Estimates, from a fitted model

Columns: ML-estimated enthalpy of formation ΔH_f [eV atom⁻¹]; ML-estimated Debye θ [K]; ML-estimated thermal conductivity [W/mK]; ML-estimated average atomic volume [Å³]
Cs2 F4 O1 Se1 -2.3, 154, 0.61, 22
F2 Na1 O2 P1 -2.7, 322, 1.6, 13.8
C5 Yb3 -0.32, 312, 7.3, 13.8
Cl4 S1 -0.30, 151, 1.3, 28
Ir10 Zr7 -0.8, 271, 11, 17.0
S2 Tb1 Tl1 -1.7, 209, 1.3, 26
Bi1 N1 0.37, 239, 9, 17.9
Eu4V2O (I4/mmm) -0.78, 182, 1.3, 27
Be1 Cl8 Ga2 -1.5, 174, 1.1, 27
Se3 Tb2 -2.1, 239, 1.4, 25
Cl9 La5 Nb2 -2.1, 217, 1.3, 28
Al1 La2 Pt9 -0.8, 266, 18, 17.5
Ag1 Br6 La1 Rb2 -1.9, 133, 0.35, 36
O4 Ru1 -0.64, 199, 3.6, 15.6
Cd1 O2 -0.8, 370, 5.7, 12.4
In15 Ir2 S15 -0.67, 240, 1.5, 24
Fe2(SeO4)3(H2O)9 -1.0, 344, 1.7, 9.9
As1 N1 O1 -0.47, 344, 12, 14.9
Pd1 Rh8 0.00, 444, 120, 13.9
Ge4 Li13 -0.36, 423, 7.6, 15.9
Cl6 Cs1 Rb2 Y1 (Fm3̄m) -2.5, 166, 0.80, 35
LaCu4Sn -0.31, 282, 21, 17.1
GdPd2 -0.9, 233, 17, 18.4
Ba3Ce2Ga6Sb7 -0.79, 207, 1.7, 29
Ba3 Er2 O6 (I4/mmm) -3.4, 295, 1.6, 18.1
Hg1 N6 Ti4 -1.2, 503, 5.7, 11.4
Cu1 Fe3 Mo4 O16 -1.8, 389, 2.5, 13.2
NI3 0.35, 102, 1.1, 37
Br6 Cs1 K2 La1 (Fm3̄m) -2.1, 129, 0.56, 41
TbOF -4.2, 405, 5.0, 13.5
PtSb2S4 -0.36, 194, 2.1, 23
B1 O4 Sb1 -2.0, 503, 26, 11.0